Q: What does ML-r2SCAN give for HoPO4 (space group C2221) (remark: without LO-TO splitting)?
A: The highest-frequency Γ mode without LO–TO splitting is 1116 cm^-1.

Q: What does ML-r2SCAN give for orthorhombic IrW3 (space group Immm) (remark: without LO-TO splitting)?
A: The highest-frequency Γ mode without LO–TO splitting is 209 cm^-1.

Q: What does ML-r2SCAN give for Zr2In3Si4Ag2O19 (space group R3m) (remark: without LO-TO splitting)?
A: The highest-frequency Γ mode without LO–TO splitting is 1018 cm^-1.

Q: What does ML-r2SCAN+rVV10 give for orthorhombic Rb2As3 (space group Fmmm) (remark: without LO-TO splitting)?
A: The highest-frequency Γ mode without LO–TO splitting is 290 cm^-1.

Task: estimate the ML-r2SCAN+U result for monoclinic Pt3ZnCu4O8 (space group C2/m) (remark: without LO-TO splitting).
Answer: highest-frequency Γ mode without LO–TO splitting 696 cm^-1

Task: estimate the ML-r2SCAN result for monoclinic Au2FeSe4 (space group Pm) (remark: without LO-TO splitting).
Answer: highest-frequency Γ mode without LO–TO splitting 263 cm^-1

Task: estimate the ML-r2SCAN result for BaCo2B2 (space group I4/mmm) (remark: without LO-TO splitting).
Answer: highest-frequency Γ mode without LO–TO splitting 610 cm^-1

Task: estimate the ML-r2SCAN+U result for tetragonal CrZnAsO6 (space group P42nm) (remark: without LO-TO splitting).
Answer: highest-frequency Γ mode without LO–TO splitting 771 cm^-1

Q: What does ML-r2SCAN give for orthorhombic Ba2Sb2O5 (space group Pnma) (remark: without LO-TO splitting)?
A: The highest-frequency Γ mode without LO–TO splitting is 726 cm^-1.

Q: What does ML-r2SCAN+rVV10 give for PbLu2S4 (space group Fd-3m) (remark: without LO-TO splitting)?
A: The highest-frequency Γ mode without LO–TO splitting is 320 cm^-1.

Task: estimate the ML-HSE06 result for orthorhombic HoLaRaO4 (space group Pca21) (remark: without LO-TO splitting).
Answer: highest-frequency Γ mode without LO–TO splitting 595 cm^-1

Q: What does ML-r2SCAN+rVV10 give for hexagonal HgK6Se4 (space group P63mc) (remark: without LO-TO splitting)?
A: The highest-frequency Γ mode without LO–TO splitting is 171 cm^-1.

Q: What does ML-r2SCAN give for hexagonal VNb2C (space group P63/mmc) (remark: without LO-TO splitting)?
A: The highest-frequency Γ mode without LO–TO splitting is 630 cm^-1.

Q: What does ML-r2SCAN give for Sc2Ge2O7 (space group P21/m) (remark: without LO-TO splitting)?
A: The highest-frequency Γ mode without LO–TO splitting is 936 cm^-1.

Q: What does ML-B3LYP give for tetragonal BaZn3S4 (space group I-42m) (remark: without LO-TO splitting)?
A: The highest-frequency Γ mode without LO–TO splitting is 336 cm^-1.

Q: What does ML-r2SCAN+rVV10 give for monoclinic AlLaS3 (space group C2/c) (remark: without LO-TO splitting)?
A: The highest-frequency Γ mode without LO–TO splitting is 517 cm^-1.